Surrogate-model predictions

{"compound": "cubic TaC(100) deposited on α-Ti3SiC2(10-12)", "method": "ML-r²SCAN+rVV10", "work of separation [J/m²]": 3.09}
{"compound": "monoclinic SrBi2O4(100) deposited on hexagonal MoSe2(0001)", "method": "ML-r²SCAN+rVV10", "work of separation [J/m²]": 0.27}
{"compound": "cubic Sc3InN(100) deposited on tetragonal Pt2Si(100)", "method": "ML-r²SCAN+rVV10", "work of separation [J/m²]": 3.34}
{"compound": "Ce(111) on Ni2B(112)", "method": "ML-r²SCAN+rVV10", "remark": "this method has passed no lab check, and failed one on pairs that react", "work of separation [J/m²]": 3.83}
{"compound": "cubic PbF2(110) deposited on trigonal BaMg2Bi2(0001)", "method": "ML-r²SCAN+rVV10", "work of separation [J/m²]": 0.95}
{"compound": "tetragonal Ti5Si4(001) deposited on cubic SrS(100)", "method": "ML-r²SCAN+rVV10", "remark": "this method failed a lab check: work of separation", "work of separation [J/m²]": 1.05}
{"compound": "Fd-3m LuIr2(110) on Cmcm LaRh(010)", "method": "ML-r²SCAN+rVV10", "work of separation [J/m²]": 3.16}
{"compound": "tetragonal TiAl3(101) deposited on cubic K2Pt(111)", "method": "ML-r²SCAN+rVV10", "remark": "this method failed a lab check: work of separation", "work of separation [J/m²]": 1.89}
{"compound": "trigonal Ac2O3(0001) deposited on orthorhombic PbBr2(001)", "method": "ML-r²SCAN+rVV10", "work of separation [J/m²]": 0.66}
{"compound": "full-Heusler Co2FeAl(100) deposited on D0a Cu3Al(001)", "method": "ML-r²SCAN+rVV10", "work of separation [J/m²]": 3.46}
{"compound": "Im-3m V(110) on Pmmn Cu3Sn(100)", "method": "ML-r²SCAN+rVV10", "work of separation [J/m²]": 3.98}
{"compound": "P4/mmm TiAl(110) on R-3m CaCN2(01-12)", "method": "ML-r²SCAN+rVV10", "remark": "this method failed a lab check: work of separation", "work of separation [J/m²]": 0.76}
{"compound": "tetragonal Si3Ge(210) [diamond structure (310)] deposited on tetragonal Ba3TiS5(001)", "method": "ML-r²SCAN+rVV10", "work of separation [J/m²]": 1.12}
{"compound": "rhombohedral RbLuSe2(0001) deposited on tetragonal Cu2S(102)", "method": "ML-r²SCAN+rVV10", "work of separation [J/m²]": 0.5}
{"compound": "CoAl(110) on BiOCl(001)", "method": "ML-r²SCAN+rVV10", "remark": "this method failed a lab check: a work of adhesion's change between two substrates", "work of separation [J/m²]": 0.44}
{"compound": "cubic LaRu2(111) deposited on cubic PbTe(111)", "method": "ML-r²SCAN+rVV10", "remark": "this method failed a lab check: work of separation", "work of separation [J/m²]": 2.24}
{"compound": "cubic Rb2TeCl6(100) deposited on orthorhombic MgTe2O5(001)", "method": "ML-r²SCAN+rVV10", "work of separation [J/m²]": 0.33}
{"compound": "trigonal Zr5Te6(11-20) deposited on monoclinic Ta2Se3(10-1)", "method": "ML-r²SCAN+rVV10", "work of separation [J/m²]": 0.85}
{"compound": "half-Heusler ZrCoBi(110) deposited on spinel ZnRh2O4(110)", "method": "ML-r²SCAN+rVV10", "work of separation [J/m²]": 3.47}
{"compound": "trigonal NiTe2(0001) deposited on B35 CoSn(0001)", "method": "ML-r²SCAN+rVV10", "work of separation [J/m²]": 1.75}
{"compound": "P21/m Nb2Se3(10-1) on P4/nmm BaHI(001)", "method": "ML-r²SCAN+rVV10", "remark": "this method failed a lab check: work of separation", "work of separation [J/m²]": 0.26}
{"compound": "Sc(0001) on B-terminated W2B(001)", "method": "ML-r²SCAN+rVV10", "remark": "this method has passed no lab check, and failed one on pairs that react", "work of separation [J/m²]": 4.21}
{"compound": "hexagonal Zn(0001) deposited on cubic Nb3Al2C(100)", "method": "ML-r²SCAN+rVV10", "work of separation [J/m²]": 2.75}
{"compound": "Im-3m Fe(100) on P-3m1 Ag2F(01-11)", "method": "ML-r²SCAN+rVV10", "work of separation [J/m²]": 2.33}